ML-r²SCAN gives hexagonal Zr-Cu-Al compound Zr2CuAl3 (P-6m2, hexagonal) a density of 5.3 g/cm³.

ML-r²SCAN predicts that orthorhombic Sc-Mg-Ni compound Sc6MgNi2 (Immm, orthorhombic) has a density of 3.6 g/cm³.

ML-r2SCAN+rVV10 gives monoclinic In5CsI6 (indium cesium iodide) (C2/m, monoclinic) a density of 4.8 g/cm³.

ML-LDA predicts that tetragonal Al-Cr compound Al4Cr5 (I4/mmm, tetragonal) has a density of 5.5 g/cm³.